Surrogate-model predictions

1. baddeleyite-type HfO2, 1NN complex of interstitial Ni with substitutional Nb on the Hf site: ML-predicted HSE06 binding energy for E_F pinned at the conduction band's bottom 0.21 eV